{"formula": "TaGe2", "sg": "Cmcm", "case": "(021) surface", "xc": "ML-r²SCAN+rVV10", "vacuum work function [eV]": 4.69}
{"formula": "Sr2Ni4CuB4", "sg": "C2/m", "xc": "ML-DFT (r2SCAN)", "electrical resistivity at 300 K [μΩ·cm]": 50}
{"formula": "Os(0001)/orthorhombic perovskite-structured LaScO₃(010) stack", "xc": "ML-r²SCAN+rVV10 with HSE06 band edges", "n-type Schottky barrier [eV]": 3.13}
{"formula": "ML WS₂/ZrSiSe interface", "xc": "ML-r²SCAN+rVV10 with HSE06 band edges", "remark": "this method failed a lab check", "n-type Schottky barrier [eV]": 1.16}
{"formula": "SnO₂(101) with a Ba₃Nb₂O₈(01-15) overlayer, coincidence cell 2", "xc": "ML-r²SCAN+rVV10", "remark": "this method failed a lab check", "work of interfacial separation [J m⁻²]": 1.58}
{"formula": "ScRh4Si2", "sg": "Pnma", "xc": "ML-DFT (r2SCAN)", "plasma energy ħω_p [eV]": 2.34}
{"formula": "Ta₆Cu₁₁O₂₆", "sg": "P-1", "case": "(01-1) facet, from the bulk band edges", "xc": "ML-r²SCAN+U", "VBM depth below vacuum [eV]": 6.54}
{"formula": "HfSiO₄ with a crystalline MnWC₂ overlayer", "xc": "ML-DFT (r2SCAN)", "remark": "a learned potential made the glass", "W_sep (unrelaxed) [J m⁻²]": 0.82}